Estimates for ideal, clean interfaces

{"formula": "hexagonal PtSn (10-10) on tetragonal ZnSiAs2 (110)", "xc": "ML-r²SCAN+rVV10", "remark": "this method failed a lab check: work of separation", "work of separation [J/m²]": 1.6}
{"formula": "ZnTiO3 (10−14) covered by Na (110)", "xc": "ML-r²SCAN+rVV10", "remark": "this method failed a lab check: a work of adhesion's change between two substrates", "work of separation [J/m²]": 1.1}
{"formula": "cubic Mg2Sn (111) on rhombohedral SbI3 (0001)", "xc": "ML-r²SCAN+rVV10", "work of separation [J/m²]": 0.4}
{"formula": "trigonal CaCd2Sb2 (0001) on trigonal CaI2 (0001)", "xc": "ML-r²SCAN+rVV10", "work of separation [J/m²]": 0.2}
{"formula": "Imma Zn2SnO4(001) [spinel (100)] on I-42d AgAlSe2(101)", "xc": "ML-r²SCAN+rVV10", "work of separation [J/m²]": 1}
{"formula": "cubic HfW2 (111) on tetragonal TiAl3 (001)", "xc": "ML-r²SCAN+rVV10", "work of separation [J/m²]": 5}
{"formula": "orthorhombic InI (001) on orthorhombic ZnCl2 (110)", "xc": "ML-r²SCAN+rVV10", "work of separation [J/m²]": 0.4}
{"formula": "Im-3m Fe(110) on Pm-3m NbIr3(111)", "xc": "ML-r²SCAN+rVV10", "work of separation [J/m²]": 5.3}
{"formula": "Pm-3m LaPb3(110) on Pm-3m HfRu(110)", "xc": "ML-r²SCAN+rVV10", "work of separation [J/m²]": 2.2}
{"formula": "tetragonal BaAu2O4 (100) on zircon-type ThSiO4 (110)", "xc": "ML-r²SCAN+rVV10", "work of separation [J/m²]": 1.9}
{"formula": "Cu3Au-type HfIr3 (100) on tetragonal Zr3Ge (100)", "xc": "ML-r²SCAN+rVV10", "work of separation [J/m²]": 5.4}
{"formula": "P-3m1 Co2AlSi2(01-11) on Pm-3m TiRe(111)", "xc": "ML-r²SCAN+rVV10", "work of separation [J/m²]": 4.6}
{"formula": "Fm-3m Ir(110) on P-6m2 WC(11-20)", "xc": "ML-r²SCAN+rVV10", "work of separation [J/m²]": 5.8}
{"formula": "β-Co (100) on orthorhombic ZnSiN2 (010)", "xc": "ML-r²SCAN+rVV10", "remark": "this method failed a lab check: work of separation", "work of separation [J/m²]": 2.5}
{"formula": "anti-ThCr2Si2-type Gd2BiO2 (101) on SnSe (111) (Cmcm)", "xc": "ML-r²SCAN+rVV10", "remark": "this method failed a lab check: work of separation", "work of separation [J/m²]": 0.7}
{"formula": "rhombohedral AgScO2 (01-12) on half-Heusler ThNiSn (110)", "xc": "ML-r²SCAN+rVV10", "work of separation [J/m²]": 2.2}
{"formula": "γ-Ca2GeO4 (010) on rhombohedral ZnSnF6 (01-12)", "xc": "ML-r²SCAN+rVV10", "work of separation [J/m²]": 1.1}
{"formula": "monoclinic NbAs2 (001) on monoclinic MoO2 (010)", "xc": "ML-r²SCAN+rVV10", "work of separation [J/m²]": 2}
{"formula": "NiAl(110) on Sr-ended SrZrO3(101) (orthorhombic perovskite structure)", "xc": "ML-r²SCAN+rVV10", "remark": "this method failed a lab check: a work of adhesion's change between two substrates", "work of separation [J/m²]": 1.4}
{"formula": "rhombohedral Bi (0001) on tetragonal Pd4Se (100)", "xc": "ML-r²SCAN+rVV10", "work of separation [J/m²]": 1.9}
{"formula": "P42/n Zr3Ge(100) on Fd-3m YIr2(100)", "xc": "ML-r²SCAN+rVV10", "work of separation [J/m²]": 4.4}
{"formula": "tetragonal Ba3In2O6 (001) on tetragonal LaOBr (001)", "xc": "ML-r²SCAN+rVV10", "work of separation [J/m²]": 0.4}
{"formula": "tetragonal Mo2N (101) on hexagonal CrSi2 (10-10)", "xc": "ML-r²SCAN+rVV10", "remark": "this method failed a lab check: work of separation", "work of separation [J/m²]": 5.4}
{"formula": "hexagonal Pt2Ge (10-10) on trigonal TiSe2 (0001)", "xc": "ML-r²SCAN+rVV10", "work of separation [J/m²]": 0.9}